ML-r2SCAN+rVV10 predicts that a neutral Br vacancy in Rb₂RuBr₆ in No. 225 (Br-rich) has a defect formation energy of 1.7 eV. ML-r²SCAN predicts that SrNi4P3 in Pnma has an energy of formation of -0.7 eV per atom. ML-r²SCAN gives Mg6CdIn5As3 in P-1 an energy of formation of -0.3 eV per atom. ML-r2SCAN+U gives Bi3CoO6 in Cmc21 a hole mass of 4 m_e.